Machine-learning estimates, not calculations

Formula  Symmetry  System  Theory  Result
monoclinic HfZrO₄  Pc  (Be_Hf–Zrᵢ) defect complex, alloy with ordered site occupancy  ML-estimated DFT-HSE06  E_b (positive = bound) for Be_Hf⁻² + Zrᵢ⁰ → (Be_Hf–Zrᵢ)⁻² 1.28 eV
hexagonal BN  -  (Cᵢ–Clᵢ) defect complex  estimated DFT-HSE06  E_b (positive = bound) for neutral pair from neutral constituents 2.92 eV
beta-Ga₂O₃  C2/m  (Ge_Ga–Ni_Ga) defect complex  ML-predicted DFT-HSE06  E_b (positive = bound) for Ge_Ga⁺¹ + Ni_Ga⁰ → (Ge_Ga–Ni_Ga)⁺¹ 0.01 eV
monoclinic ZrO₂  -  (Ga_Zr–Cuᵢ) defect complex  ML-predicted DFT-HSE06  E_b (positive = bound) for Ga_Zr⁻¹ + Cuᵢ⁻¹ → (Ga_Zr–Cuᵢ)⁻² 0.56 eV
alpha-quartz SiO₂  -  (Hf_Si–Beᵢ) defect complex  estimated DFT-HSE06  E_b (positive = bound) for neutral pair from neutral constituents 0.61 eV
cubic In₂O₃  -  (Be_In–Na_In) defect complex  estimated DFT-HSE06  E_b (positive = bound) for Be_In⁺¹ + Na_In⁻¹ → (Be_In–Na_In)⁰ 1.64 eV
monoclinic HfO₂  -  (Be_Hf–V_Hf) defect complex  ML-predicted DFT-HSE06  E_b (positive = bound) for Be_Hf⁻¹ + V_Hf⁰ → (Be_Hf–V_Hf)⁻¹ 1.45 eV
alpha-Al2O3  R-3c  Fe on Al's site next to interstitial vanadium (V, which isn't a vacancy)  ML-estimated DFT-HSE06  E_b (positive = bound) for Fe_Al⁰ + vanadiumᵢ⁺³ → (Fe_Al–vanadiumᵢ)⁺³ 0.17 eV
ZB GaAs  -  (As_Ga–La_Ga) defect complex  surrogate DFT-HSE06  E_b (positive = bound) for As_Ga⁺¹ + La_Ga⁰ → (As_Ga–La_Ga)⁺¹ 0.17 eV